Predictions of a model fitted to DFT (not calculations):

When Ga<sub>4</sub>LaZn (#123) is calculated with ML-r2SCAN, the bare plasma frequency ω<sub>pl</sub> is 5.47 eV.
When Na5V3F12 (P-62m) is calculated with ML-r2SCAN+U, the bare plasma frequency ω<sub>pl</sub> is 0.52 eV.
When Sc<sub>3</sub>Zr<sub>2</sub>Sn<sub>3</sub> (#189) is calculated with ML-r2SCAN, the bare plasma frequency ω<sub>pl</sub> is 2.29 eV.
We ran ML-r2SCAN on Ca3Pd2P4 (C2/m) and found that its bare plasma frequency ω<sub>pl</sub> is 3.20 eV.
We ran ML-r2SCAN on YMg<sub>3</sub>Pt<sub>2</sub> (#26) and found that its bare plasma frequency ω<sub>pl</sub> is 3.97 eV.
When FeCo4Pt4 (C2/m) is calculated with ML-r2SCAN, the bare plasma frequency ω<sub>pl</sub> is 5.31 eV.
We ran ML-r2SCAN on Fe<sub>5</sub>Rh<sub>4</sub>Pd (#123) and found that its bare plasma frequency ω<sub>pl</sub> is 5.21 eV.
We ran ML-r2SCAN on Y<sub>2</sub>ZrIr<sub>4</sub>Si<sub>3</sub> (#115) and found that its bare plasma frequency ω<sub>pl</sub> is 3.05 eV.